Estimates, from a fitted model

# ML-estimated Poisson's ratio; ML-estimated formation enthalpy [eV per atom]
NiH4C5O3: 0.29 -0.48
H2Zr3C2Si3: 0.23 -0.63
MnBaO2: 0.31 -2.5
Ba0.42Ni4Sn4.03Sb7.97: 0.26 -0.27
Cu2K5F9: 0.30 -2.6
Ba2O: 0.32 -1.9
Eu0.91La0.09FeAs2: 0.23 -0.8
Ga3Sn: 0.33 -0.04
FePdNi: 0.33 -0.12
AuCu3Sm: 0.33 -0.36
rhombohedral Sm0.9Gd0.1 (space group R-3m): 0.26 -0.06
Cs4B23: 0.16 -0.13
Na6GaClO4: 0.28 -1.8
Ti2Hf: 0.31 -0.03
MnAl0.85Ce0.15Cu2: 0.29 -0.17
Ge0.93Sn0.07: 0.22 -0.01
NiZr5H4N3: 0.26 -1.2
Zr4TiBN4: 0.22 -1.8
Ag2Se0.06S0.94: 0.42 -0.12
ZnSiTe3: 0.26 -0.34
Mn0.3528Al2.397Zn0.2352O4: 0.29 -3.3
Al4Te3: 0.23 -0.42
orthorhombic SnCr2 (space group Pbcn): 0.27 0.04
LiGe3: 0.24 -0.12
Ag0.7Cu0.3: 0.36 0.04
V3Zr2C4N: 0.22 -0.9
K2Ba3BO7: 0.33 -2.5
Nb0.84W0.16Ni: 0.32 -0.22